ML estimates for possibly hypothetical materials

[ML-HSE06 with spin–orbit coupling] Hg0.6875Mg0.3125S/AlAs0.5Sb0.5 on GaAs0.0625Sb0.9375(001) (remark: this method failed a lab check): conduction band lineup (AlAs0.5Sb0.5 measured from Hg0.6875Mg0.3125S) = 1.2 eV
[ML-DFT-r2SCAN] triclinic Au3WScO [No. 1]: intraband plasma frequency = 3.3 eV
[ML-HSE06 with spin–orbit coupling] AlGaN (Al content 81.25%)/In0.25Al0.3125Ga0.4375N heterostructure (substrate: GaN(0001)) (remark: this method failed a lab check): valence band lineup (Al0.8125Ga0.1875N measured from In0.25Al0.3125Ga0.4375N) = -0.5 eV
[ML-r2SCAN+rVV10 with HSE06 band edges] I-42d CuAlS2(101) on F-43m InP(110): valence band lineup (CuAlS2 measured from InP) = -0.3 eV
[ML-DFT-r2SCAN] Zr5Ga9Co2Rh [I4/mcm]: B_0 = 133 GPa
[ML-DFT-r2SCAN] tetragonal Sn2Li4SrBaTe8 [No. 89], (110) slab: surface energy = 0.3 J m-2
[ML-DFT-r2SCAN] monoclinic TaMg2N3 [No. 15], (51-1) slab, from the bulk band edges: VBM depth below vacuum = 4.7 eV
[ML-DFT-r2SCAN] tetragonal Al8PdHf2 [No. 123], (001) slab: workfunction = 4.3 eV
[ML-r2SCAN+rVV10] SrAgP(10-10) (P6_3/mmc) deposited on Cu3VSe4(100) (P-43m) (remark: this method failed a lab check): W_sep = 0.9 J m-2
[ML-DFT-r2SCAN] orthorhombic InBa2F7 [No. 33]: B_0 = 56 GPa
[ML-r2SCAN+rVV10 with HSE06 band edges] TbHg(100) (Pm-3m) on CsPbF3(100) (Pm-3m) (remark: this method failed a lab check; 4f levels left out): Φ_Bn = 1.1 eV
[ML-r2SCAN+U and PBEsol+U] triclinic Ni3Mn12Pa12SrO48 [No. 2]: low-frequency dielectric constant = 24
[ML-r2SCAN and HSE06] CuNa2CoO2 [I4/mmm]: low-frequency dielectric constant = 8
[ML-DFT-HSE06] monoclinic GaAg2CsO3 [No. 11], (010) slab, from the bulk band edges: VBM depth below vacuum = 5.2 eV
[ML-r2SCANh] triclinic Sn8ZnMg7As12P4 [No. 1]: estimated band-gap energy = 1.6 eV
[ML-r2SCAN+U] monoclinic Ni2PbF8 [No. 5]: m_e* = 0.7 m₀
[ML-r2SCAN+rVV10 with HSE06 band edges] CaHCl(001) (P4/nmm)/BiOCl(001) (P4/nmm) interface: valence band lineup (CaHCl measured from BiOCl) = 1.1 eV
[ML-DFT-r2SCAN] Nb2CuGa [P4/mmm]: intraband plasma frequency = 5.6 eV
[ML-r2SCAN+rVV10] monoclinic C11H8FeI3N3O [No. 12]: E_f = -0.1 eV atom⁻¹
[ML-r2SCAN+rVV10] monoclinic UKBS4 [No. 11], (101) slab: VBM depth below vacuum = 4.4 eV
[ML-r2SCAN+rVV10] Au(111)–TiAl-terminated Ti3AlN(001) interface (remark: this method failed a lab check): W_sep = 3.4 J m-2
[ML-HSE06 with spin-orbit coupling where it matters, over all directions] orthorhombic MgSiN2 [No. 33]: m_e* = 0.4 m₀
[ML-r2SCAN+rVV10 with HSE06 band edges] Nb3Sn(100) (Pm-3n) on SrN6(011) (Fddd) (remark: this method failed a lab check): Φ_Bn = 1.7 eV
[ML-r2SCAN+D3] a-As32Ga9Ge8Te42Se9 (remark: a learned potential made the glass): estimated E_g (without band tails) = 1.1 eV
[ML-DFT-r2SCAN] triclinic PuNaF5 [No. 2], (101) slab, from the bulk band edges: VBM depth below vacuum = 7.3 eV
[ML-r2SCAN+rVV10] bilayer Mo3Se4 (remark: this method failed a lab check): work of separation W_sep = 0.36 J m-2
[ML-DFT-r2SCAN] crystalline Mo3AlC4 gate on HfO2 (remark: a learned potential made the glass): unrelaxed W_sep = 2.0 J m-2
[ML-r2SCAN+rVV10 with HSE06 band edges] R-3 ZnPtF6(01-12) on R-3m CuCrO2(1-102): valence band lineup (ZnPtF6 measured from CuCrO2) = -2.2 eV
[ML-DFT-r2SCAN] triclinic PtS2 [No. 1], neutral S monovacancy, under sulfur-rich conditions: defect formation enthalpy ΔH_f = 1.8 eV
[ML-DFT-HSE06] tetragonal Al2MgSiP4 [No. 121]: estimated band-gap energy = 2.2 eV
[ML-DFT-HSE06] orthorhombic Li9K4Cs3Te8 [No. 62]: estimated band-gap energy = 3.0 eV
[ML-DFT-r2SCAN] trigonal CuPdZr2Ge2 [No. 156]: B_0 = 145 GPa